Properties predicted by machine learning for known or invented materials (not calculations):

Calculations on a Te_Ca center in Ca4In2Te5 (R-3m) (growth conditions most conducive to defect formation) with ML-r2SCAN with HSE06 band edges (remark: further charges may be stable) yield a defect formation enthalpy with the Fermi energy at midgap of 1.3 eV.
With ML-r2SCAN with HSE06 band edges, we obtain for a F_O center in Ge5O(AsO4)6 (R-3) (growth conditions most conducive to defect formation) (remark: further charges may be stable) a defect formation enthalpy with the Fermi energy at midgap of 0.4 eV.
Calculations on a P_N center in SrSi6N8 (Imm2) (growth conditions most conducive to defect formation) with ML-r2SCAN with HSE06 band edges (remark: further charges may be stable) yield a defect formation enthalpy with the Fermi energy at midgap of 1.7 eV.
With an ML model of the study of a defect (r2SCAN, against HSE06's band edges), we obtain for a Cd_Y center in yttrium orthovanadate (I41/a) (remark: further charges may be stable) a defect formation energy at mid-gap under the most favorable growth conditions of 0.9 eV.
Calculations on a H_i center in Al2SnO4 (Ama2) with an ML model of the study of a defect (r2SCAN, against HSE06's band edges, with one trapped carrier's self-interaction removed) (remark: further charges may be stable) yield a defect formation energy at mid-gap under the most favorable growth conditions of 1.3 eV.
With ML-r2SCAN with HSE06 band edges, we obtain for a H_N center in Sr3WN4 (Pmn21) (growth conditions most conducive to defect formation) (remark: further charges may be stable) a defect formation enthalpy with the Fermi energy at midgap of 0.6 eV.
With ML-r2SCAN+rVV10 with HSE06 band edges, we obtain for a N_S center in Ag3PS3 (C2/c) (growth conditions most conducive to defect formation) (remark: further charges may be stable) a defect formation enthalpy with the Fermi energy at midgap of 2.0 eV.
Calculations on an Al_Te center in Te2O3F2 (P-1) (growth conditions most conducive to defect formation) with ML-r2SCAN+rVV10 with HSE06 band edges (remark: further charges may be stable) yield a defect formation enthalpy with the Fermi energy at midgap of 2.1 eV.
With ML-r2SCAN with HSE06 band edges, we obtain for a C_As center in ZnGa2SiAs4 (I-42m) (growth conditions most conducive to defect formation) (remark: further charges may be stable) a defect formation enthalpy with the Fermi energy at midgap of 1.9 eV.
With ML-r2SCAN with HSE06 band edges, we obtain for a Sc_i center in LaSc7O12 (C2/c) (growth conditions most conducive to defect formation) (remark: further charges may be stable) a defect formation enthalpy with the Fermi energy at midgap of -1.5 eV.
With an ML model of the study of a defect (r2SCAN, against HSE06's band edges, with one trapped carrier's self-interaction removed), we obtain for a Li_i center in TlSbO3 (R-3) (remark: further charges may be stable) a defect formation energy at mid-gap under the most favorable growth conditions of 0.7 eV.
Calculations on Mg on Ca's site in CaSe (Fm-3m) (in the growth that favours it most) with ML-r2SCAN+rVV10 with HSE06 band edges (remark: further charges may be stable) yield a defect formation enthalpy with the Fermi energy at midgap of 0.3 eV.
Calculations on Zn on Ga's site in RbGaO2 (Pbca) with an ML model of the study of a defect (r2SCAN, against HSE06's band edges, with one trapped carrier's self-interaction removed) (remark: further charges may be stable) yield a defect formation energy at mid-gap under the most favorable growth conditions of 0.4 eV.
With an ML model of the study of a defect (r2SCAN, against HSE06's band edges), we obtain for an O_P center in beryllium diphosphide (C2/c) (remark: further charges may be stable) a defect formation energy at mid-gap under the most favorable growth conditions of 3.5 eV.
Calculations on a Bi_Pt center in Ba5Ca5Mo2Pt2N13 (P-1) with an ML model of the study of a defect (r2SCAN, against HSE06's band edges) (remark: further charges may be stable) yield a defect formation energy at mid-gap under the most favorable growth conditions of 1.7 eV.
With ML-r2SCAN with HSE06 band edges, we obtain for a Co_Ba center in Ba2SrZr2O7 (I4/mmm) (growth conditions most conducive to defect formation) (remark: further charges may be stable) a defect formation enthalpy with the Fermi energy at midgap of 2.0 eV.